Rough figures, taken from calculations and perturbed at random

approximate HSE06 gives a nearest-neighbor pair of a Sr_Hf substitution and C substituting for O in monoclinic HfO2 (space group P21/c) a E_C − ε(-3/-4) of 1.63 eV.